# Learned estimates of DFT results for real and hypothetical materials

Calculations on crystalline Ti$_{3}$YN$_{4}$ in contact with HfO$_{2}$ with ML-DFT-r2SCAN (remark: a learned potential made the glass; this method failed a lab check) yield an effective work function of the metal on the dielectric of 3.54 eV.